Neural-network predictions for known or invented materials (not calculations):

[an ML model of a dielectric-dependent hybrid + spin-orbit coupling] β-Ga1.5In0.5O3/β-In0.5Al0.5GaO3 heterojunction, (010) orientation, at the in-plane lattice constant of β-Al1.25Ga0.75O3 (remark: this method failed a lab check): CBO (β-Al0.5In0.5GaO3 relative to β-In0.5Ga1.5O3) = 0.4 eV